Task: estimate the ML-r2SCAN with HSE06 band edges result for Cr on V's site in V2O5 (Cc) (remark: further charges may be stable).
Answer: ε(+1/0) − Ev 1.72 eV

Q: What does ML-HSE06 hybrid DFT give for MgCrF6 (01-12) (R-3, rhombohedral) (from the bulk band edges)?
A: The IP is 10.58 eV.

Q: What does ML-HSE06 hybrid DFT give for F vacancy in SrSnF6 (R-3) (remark: further charges may be stable)?
A: The ε(+1/0) − Ev is 5.56 eV.

Task: estimate the ML-r2SCAN+rVV10 result for CsYTe4 (P4/nbm, tetragonal).
Answer: electron band mass 0.54 m_0

Q: What does ML-r2SCAN with HSE06 band edges give for substitutional vanadium on the Ga site in GaAlO3 (R32, rhombohedral) (in the growth that favours it most) (remark: further charges may be stable)?
A: The formation energy with the Fermi level at midgap is 0.27 eV.

Task: estimate the ML-HSE06 hybrid DFT result for AgMgRuF6 (P-1).
Answer: estimated band-gap energy 2.57 eV

Q: What does ML-r2SCAN+rVV10 with HSE06 band edges give for orthorhombic ZrPtGe (100) on tetragonal BPO4 (100) (remark: this method failed a lab check)?
A: The n-SBH is 2.81 eV.

Task: estimate the ML model of the study of adsorption in HSE06+D4 (starting from r2SCAN+rVV10's structures) result for Ga5Ag2Au3 (100) (Imm2, orthorhombic).
Answer: H adsorption energy (HSE06+D4) 0.05 eV

Q: What does ML-DFT (PBEsol) give for Sr2Pb(AsO4)2 (10-11) (R-3m, rhombohedral)?
A: The IP is 5.18 eV.

Task: estimate the ML-r2SCAN+rVV10 with HSE06 band edges result for tetragonal Ni3P (100) on cubic ErNiSb (110) (remark: this method failed a lab check; 4f levels left out).
Answer: n-SBH 0.28 eV

Task: estimate the ML-r2SCAN meta-GGA result for the (201) surface of Ca3YZn37Ag3 (C2/m).
Answer: workfunction 3.95 eV